In place of calculations or measurements, all entries below give a machine-learned model's estimate of what the named method would yield. Some random noise has been added.

In the ML-predicted r2SCAN description of the interface between Pt(111) and rhenium trioxide-type ReO3(110) containing 1.3e15 atoms/cm² of B (remark: not checked against measurements), the interfacial work of separation (both surfaces relaxed, impurity retained by the one that binds it more strongly) is 1.31 J/m2.
For the Au(111)/Pd-ended PdCoO2(0001) (delafossite structure) interface after the addition of S at a coverage of 0.43 ML (remark: not checked against measurements), ML-predicted r2SCAN gives the relaxed separation work as about 0.2 J/m².
Note that the ML-predicted r2SCAN interfacial work of separation for the Mo(110)/polar orthorhombic hafnia-type ZrO2(210) boundary decorated with C at a dose of 7.8e14 cm^-2 (remark: not checked against measurements) is 0.95 J/m2.
Applied to TiN(001) on LiTaO3(11-20) (lithium niobate structure) with 1.4e15 Mn atoms per square centimetre where the two meet (remark: this method failed a lab check: a work of adhesion's change between two substrates), ML-predicted r2SCAN+rVV10 gives the work of separation after relaxation as 2.1 J/m2.
Within the ML-predicted r2SCAN+rVV10 approximation, the relaxed film-substrate work of separation for Co(0001) deposited over 2.5 atoms/nm² of B on ZrO2(001) (baddeleyite structure) (remark: this method failed a lab check: a work of adhesion's change between two substrates) takes the value 1.8 J/m².
Estimated relaxed interfacial work of separation for AgMg(110) bonded to LaScO3(100) (orthorhombic perovskite structure) with B at a coverage of 0.67 ML in between (remark: not checked against measurements) (ML-predicted r2SCAN): about 1.3 J/m².
We report the ML-predicted r2SCAN film-substrate work of separation (including relaxation, with the impurity remaining on the surface where it is more stable) for an interface holding an amount of B equivalent to 1/2 ML between Pt(111) and Al2O3(0001) (corundum structure) (remark: not checked against measurements) as 1.61 J/m2.
We consider CuZn(110) on Zr-ended Zr2SnC(0001) (211 MAX structure) with P at 1/2 monolayer coverage where the two meet (remark: this method has passed no lab check, and failed one on pairs that react), for which the ML-predicted r2SCAN+rVV10 relaxed work of adhesion is about 2.4 J/m2.
In ML-predicted r2SCAN, the work of adhesion (energy per area to part the interface into relaxed surfaces, leaving the impurity where the energy is lower) associated with the Rh(001)-on-LiNbO3(11-20) (lithium niobate structure) interface carrying 1 ML of P (remark: not checked against measurements) is 0.1 J/m2.
If ML-predicted r2SCAN is used for the Pt(111)/CuAl2-type Ni2B(101) stack with 0.93 ML of O between the layers (remark: not checked against measurements), the resulting separation energy per unit area (after relaxation, impurity kept on the side that minimizes the energy) is 0.1 J/m2.
The film-substrate work of separation (including relaxation, with the impurity remaining on the surface where it is more stable) obtained with ML-predicted r2SCAN for a layer of Sb(0001) on a substrate of YB6(111) (calcium hexaboride structure) with F impurities at 9.5e14 cm⁻² sandwiched between them (remark: not checked against measurements) is 0.01 J/m2.
Turning to Y(0001) deposited over 7.0 B atoms per square nanometre on ZrO2(001) (tetragonal zirconia structure) (remark: this method failed a lab check: a work of adhesion's change between two substrates), the ML-predicted r2SCAN+rVV10 relaxed work of separation (impurity left on the energetically preferred surface) amounts to 1.45 J/m2.
